monoclinic VSb(AsO4)2 (P21/m, no. 11) by ML-r2SCAN+U and HSE06 -> static k value 11.5